Surrogate-model predictions

silicon, 1NN complex of the Li_i defect with the Be interstitial | ML-predicted HSE06 | neutral-state association energy: 0.45 eV
anatase TiO2 (I41/amd), vacancy on the O site beside Sc at a Ti site | ML-predicted HSE06 (remark: shallow levels aren't counted) | transition level above valence band (+2/+1): 0.66 eV
β-Ga2O3, Mg_Ga substitutional defect immediately neighbouring a single N interstitial | estimated HSE06 | binding energy at E_F = mid-gap: 0.79 eV
wurtzite AlN, germanium at an aluminum site next to a silicon atom occupying a nitrogen site | ML-HSE06 | binding energy (positive if they attract) (Ge_Al(-1) + Si_N(-1) → Ge_Al–Si_N(-2)): 0.82 eV